Neural-network predictions

Calculations on a (100) slab of CrTi3C4 (I4/mmm) with ML-RPBE yield a RPBE adsorption energy of O of 0.38 eV.
Calculations on Na2SiOS2 (Cmc21) with ML-r²SCAN yield an ε(0) of 6.19.
With ML-HSE06+SOC, we obtain for the interface of In0.1875Ga0.8125As0.75P0.25 with AlAs0.8125Sb0.1875, pseudomorphic on ZnSe(001) (remark: this method failed a lab check) a CBM of the second layer relative to the first layer of 0.07 eV.
With an ML model of the study of adsorption in HSE06+D4 (starting from r2SCAN's structures), we obtain for a (021) slab of LaNi (Cmcm) an O adsorption energy (HSE06+D4) of -2.47 eV.
Calculations on Li3UF6 (P21/c) with ML-HSE yield an ε_inf of 2.30.
Calculations on Ba3In2O6 (I4/mmm) with ML-r²SCAN yield an ε_inf of 4.21.
With ML-r²SCAN, we obtain for a film of Ti3Pd5 on CdSe (000-1) a specific interfacial energy of 0.19 J/m2.
Calculations on a-Si0.44Al0.41Y0.15O1.59N0.08 with ML-r²SCAN (remark: a learned potential made the glass) yield a form. energy of -3.02 eV atom⁻¹.
Calculations on the Mg_Ga–Ga_Mg double antisite in MgIr4Ga (F-43m) (charge: 0) with ML-r²SCAN yield an E_f (close antisite pair) of -0.05 eV.
With ML-r²SCAN, we obtain for a (100) slab of YO(OH) (Pnma) a valence band maximum below the vacuum level of 5.78 eV.
With ML-r2SCAN+rVV10, we obtain for Ca2NiBi3 (R-3m) an estimated band gap of 0.00 eV.
Calculations on a-TeO2–Ta2O5–HfO2 (69.2 mol% TeO2, 25.8 mol% Ta2O5, 5 mol% HfO2) with ML-r²SCAN (remark: a learned potential made the glass) yield a zero-frequency dielectric constant of 21.0.
Calculations on a (10-14) slab of Gd2OSF2 (R-3m) (from the bulk band edges) with ML-HSE yield a valence band maximum below the vacuum level of 6.43 eV.
With an ML model of a dielectric-dependent hybrid+SOC, we obtain for the interface of β-Al1.5Ga0.5O3 with β-Al1.25In0.5Ga0.25O3, pseudomorphic on β-Al0.25In0.25Ga1.5O3(010) (remark: this method failed a lab check) a CBM of the second layer relative to the first layer of -1.00 eV.
With ML-r²SCAN, we obtain for an Os3Nb gate on a-Al2O3 (remark: a learned potential made the glass) an unrelaxed Wad of 2.32 J/m2.
With ML-r2SCAN+rVV10 with HSE06 band edges, we obtain for SiO2 (100) (I-42d) grown on tetragonal CuGaS2 (110) a VBM of the film relative to the substrate of -3.60 eV.
Calculations on a (103) slab of Cr3MnRh4 (I4/mmm) with ML-r²SCAN yield a specific surface energy of 2.36 J/m2.
Calculations on 1L phosphorene on a Cu (111) electrode with ML-r2SCAN+rVV10 yield a work per unit area to rigidly separate the interface of 1.49 J/m2.
Calculations on I41/amd Sn(100) on Cmce BaSiN2(010), fit 2 with ML-r2SCAN+rVV10 with HSE06 band edges (remark: this method failed a lab check) yield an n-SBH of 3.69 eV.
With ML-r²SCAN, we obtain for NaGaSbH (P3m1) an average electron effective mass of 0.134 m₀.
With ML-HSE06+SOC, we obtain for the interface of In0.125Ga0.875Sb with GaAs0.3125Sb0.6875, pseudomorphic on In0.05Ga0.95As(001) (remark: this method failed a lab check) a VBM of the first layer relative to the second layer of 0.35 eV.
Calculations on a (21-34) slab of La3YO6 (R-3) with an ML model of the study of adsorption in HSE06+D4 (starting from r2SCAN's structures) yield an adsorption energy E_ads of OH calculated using HSE06 with the D4 dispersion correction of 0.63 eV.
With ML-r²SCAN, we obtain for Ca7H12I2 (P-6) (at T = 300 K) an isotopically pure κph of 4.6 W/m-K.
Calculations on interstitial Y in YMo2N5 (Pbcn) with ML-r2SCAN with HSE06 band edges (remark: further charges may be stable) yield a (0/+1) defect level above the top of the valence band of 2.00 eV.